Zr8Rh3Ag [P4/mmm, no. 123]; ML-r2SCAN meta-GGA; average interband contribution to Im(ε) in the 800–2500 nm range 42
Zn(NH3)2(NH2)F [P21/c]; ML-r2SCAN+rVV10 shifted to the HSE06 gap; refractive index n_c at 589 nm 1.5
Mo23O32 [P-4m2]; ML-r2SCAN+U; energy by which FM order is favored over the best competing order -164 meV per magnetic atom
Ge3Se4 [P212121, no. 19]; ML-r2SCAN+rVV10; C11 47 GPa
In2PdTe3 [Pmm2, no. 25]; ML-r2SCAN+rVV10; colour parameter L* 67
yttrium carbodiimide (Y2(CN2)3) [R-3c, no. 167]; ML-r2SCAN meta-GGA; lattice vibrational free energy at 298 K 81 meV/atom
Ni4Al3Ga [I4/mmm]; ML-r2SCAN meta-GGA; inverse volume compressibility 176 GPa
WPt4Ag [Fmm2, no. 42]; ML-r2SCAN meta-GGA (remark: probably metallic, and in good metals electrons carry most of the heat); minimum phonon thermal conductivity 0.78 W/(m K)
La3Ag4Ga4 [Immm, no. 71]; ML-r2SCAN meta-GGA; reflectance at a wavelength of 650 nm 53 %
LuFeCoSi2 [I-4m2, no. 119]; ML-r2SCAN meta-GGA; total magnetic moment per atom 0.00 μ_B/atom
CaMo2As3P6 [P21/m]; ML-r2SCAN meta-GGA; lattice vibrational free energy at 600 K -99 meV/atom
La3O2Nb [Fddd, no. 70]; ML-r2SCAN meta-GGA; colour parameter L* 77